None of the values below was calculated or measured; each is a machine-learned estimate of what the named method would yield. Some random noise has been added.

For As on Sb's site next to C on Sb's site in zinc-blende GaSb (F-43m), the ML-HSE pair binding energy (neutral pair from neutral constituents, positive means attraction) is about -0.34 eV.
We consider In(101) in contact with YF$_3$(111) across an interface containing 1.23 ML of silicon (remark: this method failed a lab check: a work of adhesion's change between two substrates), for which the ML-r2SCAN+rVV10 relaxed interfacial work of separation is 0.5 J m⁻².
This section concerns one chromium atom in an interstitial position at the boundary between Si(100) and a film of Zr$_5$Ge$_3$ (remark: an idealized interface), whose minimum segregation energy (interface minus semiconductor interior, at the most favourable site) in ML-r²SCAN is about -2.62 eV.
The interface segregation energy obtained with ML-r²SCAN for one aluminum atom in an interstitial position at the junction of Ti$_3$Au (relaxed from COD 1510314) and Ge(110) (remark: an idealized interface) is -2.7 eV.
Entry for one oxygen atom in an interstitial position held at a complex of one vacancy and three Be on adjoining lattice sites in diamond-cubic Ge (remark: all defects neutral): ML-HSE binding energy of the added interstitial = 3.00 eV.
What does ML-r²SCAN give for the best-site segregation energy (interface minus semiconductor interior) of an interstitial oxygen atom at the interface of NiSi on SiGe(110) (remark: an idealized interface)? -2.83 eV.
Applied to the Cu$_3$Au(111)/IrO$_2$(110) stack with a sheet density of 2.5e14 fluorine atoms per cm² between the layers (remark: not checked against measurements), ML-r²SCAN gives the separation energy per unit area (after relaxation, impurity kept on the side that minimizes the energy) as 1.2 J m⁻².
The relaxed work of adhesion for the Sn(100)/TiSi(210) boundary decorated with chlorine at a coverage of 1/2 ML (remark: this method has passed no lab check, and failed one on pairs that react), according to ML-r2SCAN+rVV10, is 0.71 J m⁻².
The ML-HSE binding energy of the complex for neutral pair from neutral constituents (> 0 is attractive) for the H–Si complex (Hᵢ–Si_Sb) in zinc-blende gallium(III) antimonide (F4̄3m, No. 216) is about 1.6 eV.
The ML-HSE value of the association energy for neutral defects (positive = bound) for the complex formed by a P-site vacancy and Na in an interstitial position in gallium(III) phosphide (GaP) is 1.9 eV.
Checked the ML-HSE Eb for neutral defects (> 0 is attractive) for the vacancy–tungsten complex (v(O)–W(Hf)) in monoclinic HZO (Pc, chemically ordered alloy) and got about 2.20 eV.
ML-r²SCAN puts the dopant segregation energy for one boron atom in place of a host Si atom at an interface site in the PtAl$_2$ (relaxed from COD 9009032)/Si(110) stack (remark: an idealized interface) at -0.6 eV.
